formula & symmetry & system & functional & remark & result \\
\hline
crystalline HfMoC2 on amorphous HfSiO4 & - & - & ML-r²SCAN & a learned potential made the glass & unrelaxed W$_{sep}$ 1.29 J/m2 \\
triclinic Al$_3$ScBa$_6$O$_{12}$ & P1 & - & ML-HSE & - & static dielectric constant ε$_0$ 18.0 \\
Ti (10$\bar{1}$1) (P6$_3$/mmc)/Cu$_3$NbSe$_4$ (100) (P$\bar{4}$3m) interface & - & - & ML-r2SCAN+rVV10 with HSE06 band edges & this method failed a lab check & electron barrier height 0.88 eV \\
monoclinic Pb$_9$Pd$_4$Lu$_3$Ba$_6$ & P2$_1$/m & - & ML-r²SCAN & - & estimated band gap 0.00 eV \\
hexagonal Rh$_3$Ta$_2$Si & P6$_3$/mmc & - & ML-r²SCAN & - & estimated band gap 0.00 eV \\
Sr$_2$B$_2$O$_5$ (001) (P2$_1$/c)/AlGaN$_2$ (100) (Pmc2$_1$) [wurtzite (11-20)] junction & - & - & ML-r2SCAN+rVV10 with HSE06 band edges & - & valence band offset of Sr$_2$B$_2$O$_5$ with respect to AlGaN$_2$ -1.59 eV \\
CoF3 & Pnma & - & ML-r2SCAN+U and HSE06 & - & static dielectric constant ε$_0$ 7.7 \\
two-layer SrB$_2$N$_2$H$_{10}$ slab & - & - & ML-r2SCAN+rVV10 & this method failed a lab check & work of adhesion 0.285 J/m2 \\
tetragonal CdPt$_5$P & P4/mmm & (113)-oriented surface & ML-r²SCAN & - & work function 5.16 eV \\
ZnGeO$_3$ (0001) (R$\bar{3}$)/GaP (110) (F$\bar{4}$3m) junction & - & - & ML-r2SCAN+rVV10 with HSE06 band edges & - & valence band offset of ZnGeO$_3$ with respect to GaP -2.16 eV \\
triclinic C$_{15}$H$_{11}$NO$_2$S$_6$ & P$\bar{1}$ & - & ML-HSE & - & estimated band gap 1.63 eV \\
orthorhombic Au$_6$Y$_5$Ca & Cmmm & - & ML-r²SCAN & - & formation energy -0.90 eV/atom \\